Predictions of a model fitted to DFT for known or invented materials.

We ran ML-r²SCAN on monoclinic Nb$_{18}$Sn$_6$GeN$_3$ (space group No. 13) and found that its cohesive energy is 5.94 eV/atom. We ran ML-r²SCAN on trigonal EuZr(BO$_3$)$_2$ (space group No. 156) and found that its hole mass (in the ab plane) is 48 m_e. When As16Se3 (space group R-3m) is calculated with ML-r2SCAN+rVV10, the highest plasma frequency is 1.75 eV. We ran ML-r²SCAN on triclinic ZrGe$_4$O$_{10}$ (space group No. 2) and found that its formation energy with spin-orbit coupling is -2.18 eV/atom. When a-Fe$_{30}$Si$_{28}$P$_{29}$H$_{13}$ (at.%, 1.845 g/cc) is calculated with ML-r2SCAN with HSE06's shift (remark: a learned potential made the glass; this method failed a lab check), the refractive index at 633 nm is 2.629. We ran ML-r²SCAN on trigonal Ca$_3$AlIr$_4$Au$_3$ (space group No. 156) and found that its interband ε2 (3 eV) is 11.5. When Cd3Zn2TeSe4 (space group C2) is calculated with ML-r2SCAN+rVV10 and r2SCAN, the strongest infrared line's intensity is 302 km/mol. We ran ML-r²SCAN on orthorhombic YSnFe$_{10}$ (space group No. 47) and found that its resistivity times mean free path is 15.0 ×10⁻¹⁶ Ω m². We ran ML-r²SCAN on monoclinic AgPt$_2$Ge$_4$ (space group No. 12) and found that its rms Fermi velocity is 7.63 ×10⁵ m/s. We ran ML-r2SCAN + spin-orbit coupling on orthorhombic Ag$_2$TiCaSe$_4$ (space group No. 31) and found that its r2SCAN gap with the coupling is 1.46 eV. When YSeI (space group Pnma) is calculated with ML-r2SCAN+rVV10, the volume is 34.4 Å³ per atom. We ran ML-r²SCAN on orthorhombic Zn$_2$Sn$_{13}$P$_3$Pd$_5$ (space group No. 62) and found that its Debye temperature is 243 K. When triclinic MoIn$_3$Pd$_8$Si$_{12}$ (space group No. 1) is calculated with ML-r2SCAN+rVV10, the lead of parallel spins over the best other order is -1 meV per magnetic atom. We ran ML-r²SCAN on Ca2Y3Ga5Pt5Rh5 (space group P-3m1) and found that its rms Fermi velocity is 4.75 ×10⁵ m/s. We ran ML-r2SCAN+rVV10 on triclinic NaCa$_3$CeGeTe$_4$S$_2$ (space group No. 2) and found that its cohesive energy is 4.36 eV/atom. When monoclinic S$_{10}$H$_8$N$_{14}$Zn (space group No. 14) is calculated with ML-r2SCAN + spin-orbit coupling, the conduction spin splitting coefficient α is 0.0000 eV Å. We ran ML-r2SCAN + spin-orbit coupling on In2Gd2O7 (space group Cm) and found that its valence spin splitting is 0.46 meV. When Sr2As7H (space group P213) is calculated with ML-r²SCAN, the widest phonon gap is 1079 cm-1. We ran ML-r²SCAN on tetragonal Ag$_5$(TaO$_4$)Se (space group No. 129) and found that its electron Frohlich coupling is 1.21. We ran ML-r2SCAN+rVV10 on SrNi2In2 (space group C2/m) and found that its density is 6.91 g/cm³. We ran ML-r²SCAN on monoclinic RbCrP$_2$Se$_3$S$_4$ (space group No. 5) and found that its r2SCAN gap without the coupling is 1.90 eV. We ran ML-r2SCAN+rVV10 on tetragonal AcIn$_3$Te$_{10}$ (space group No. 129) and found that its lowest plasma frequency is 0.47 eV. We ran ML-r2SCAN + spin-orbit coupling on monoclinic Sc$_2$InSb$_3$O$_{12}$ (space group No. 14) and found that its conduction spin splitting is 0.0 meV. We ran ML-r2SCAN+rVV10 on Y6TaTe6PdSe2 (space group P4mm) and found that its states at the Fermi level is 0.235 per eV per atom. We ran ML-r2SCAN+U on rhombohedral Sr$_4$CoRe$_2$O$_{12}$ (space group No. 166) (T = 300 K) and found that its lattice thermal diffusivity is 0.95 mm²/s. We ran ML-r2SCAN+rVV10 with HSE06 band edges on monoclinic Al$_2$Ge$_2$O$_7$(110) covered by orthorhombic Nb$_3$B$_4$(001), lattice match 2 (remark: this method failed a lab check) and found that its hole barrier is 4.61 eV. We ran ML-r2SCAN + spin-orbit coupling on triclinic H$_{24}$C$_{19}$BrClO$_{11}$ (space group No. 2) and found that its r2SCAN gap with the coupling is 2.97 eV. We ran ML-r2SCAN+rVV10 with HSE06 band edges on perovskite CaSnO$_3$(010) with a cubic SrS(100) overlayer and found that its conduction offset (film less substrate) is 0.79 eV. When CrPd14Au (space group P4/mmm) is calculated with ML-r²SCAN, the resistivity times mean free path along best axis is 7.8 ×10⁻¹⁶ Ω m². When orthorhombic CaPt$_3$Au$_2$ (space group No. 65) is calculated with ML-r²SCAN, the lowest plasmon is 15.2 eV. When orthorhombic HfVP (space group No. 62) is calculated with ML-r²SCAN, the highest plasma frequency is 3.00 eV. We ran ML-r2SCAN+U on SbCrIrO6 (space group P42nm) and found that its magnon bandwidth is 40 meV.